A fitted model's guesses for known or invented materials (not first-principles results):

When monolayer MoTe₂/PtTe₂ is calculated with ML-r2SCAN+rVV10, the unrelaxed separation energy per unit area is 0.28 J/m^2. When melt-quenched amorphous As₂₄Ge₁₇Sb₁₄Se₄₅ is calculated with ML-r2SCAN with HSE06's shift (remark: a learned potential made the glass; this method failed a lab check), the estimated optical band gap (Tauc) is 1.12 eV. When amorphous Mo51Nb27Ta22 oxide is calculated with ML-r2SCAN+rVV10 (remark: a learned potential made the glass), the mass density is 4.98 g/cm3. When Zn0.1875Cd0.0625Mg0.75Te/In0.6875Al0.125Ga0.1875As on In0.75Al0.25As(001) is calculated with ML-HSE06 + spin-orbit coupling (remark: this method failed a lab check), the electron barrier from Zn₀.₁₈₇₅Cd₀.₀₆₂₅Mg₀.₇₅Te into In₀.₆₈₇₅Al₀.₁₂₅Ga₀.₁₈₇₅As is -1.37 eV. When the Co₃Hf (01-12) surface in R-3m is calculated with ML-r²SCAN, the surface energy is 2.42 J/m^2. We ran ML-r²SCAN on FeAg₃Cl₆ in R-3 and found that its ε_∞ (r2SCAN) is 5.05. We ran ML-r²SCAN on In and Y on each other's sites in YInO3 in P63cm (charge: 0) and found that its antisite pair formation energy (nearby sites) is 1.12 eV. We ran ML-r²SCAN on the W₄HfC₅ (0001) surface in P6₃/mmc and found that its E_vac − E_F is 3.49 eV. When the YNbO₈Si₂ (010) surface in Cmce (from the bulk band edges) is calculated with ML-HSE, the IP is 8.92 eV. When Ta₂SnO₆ in P4₁ is calculated with ML-HSE, the estimated E_gap is 3.28 eV. When ZrZn on β-Ga₂O₃(001) is calculated with ML-r²SCAN, the energy per unit interface area is -2.62 J/m^2. We ran ML-HSE06 + spin-orbit coupling on the Ge/Hg₀.₁₂₅Zn₀.₆₈₇₅Cd₀.₁₈₇₅S heterojunction, coherently strained to (001)-oriented Ge (remark: this method failed a lab check) and found that its hole barrier from Ge into Hg₀.₁₂₅Zn₀.₆₈₇₅Cd₀.₁₈₇₅S is 1.74 eV. When amorphous Si17Ga3Te64Se16 is calculated with ML-r2SCAN+D3 (remark: a learned potential made the glass), the ΔE_form is -0.05 eV per atom. We ran ML-DD-RSH-CAM on Cl on O's site in Ba7Zr(BO3)6 in R-3 (remark: further charges may be stable) and found that its E(+1/0) - E_VBM is 5.74 eV. We ran ML-r2SCAN+rVV10 with HSE06 band edges on CuSbS₂(001) (Pnma) with an OsP₂(101) (Pnnm) overlayer and found that its hole barrier from OsP₂ into CuSbS₂ is 0.35 eV. When YFe₈Ni₂B₈Au₄ in P3m1 is calculated with ML-r²SCAN, the ΔH_f is -0.18 eV per atom.